# Values estimated by a neural network for known or invented materials

[ML-DFT-r2SCAN] Cu3PdSe2S2 in C2: mean phonon frequency = 171 cm-1
[ML-r2SCAN+rVV10] Na2ZrAs2S6 in P-3: mean phonon frequency = 191 cm-1